1. SiC (P6₃mc), beryllium replacing silicon (Be_Si): an ML model of the study of a defect (r2SCAN, against HSE06's band edges) (remark: further charges may be stable) defect formation enthalpy at mid-gap EF under the growth conditions most favourable to the defect 2.48 eV
2. amorphous Al57Si36In7 oxide: ML-DFT (r2SCAN) (remark: a learned potential made the glass) εs 7.09
3. Rh(111) bonded to corundum-structured Ga₂O₃(011̄2): ML-r2SCAN+rVV10 with HSE06 band edges n-type barrier height 1.68 eV
4. Y₂Ge₉Mo₄N₁₂ (C2/m): ML-DFT (r2SCAN) ωp 1.97 eV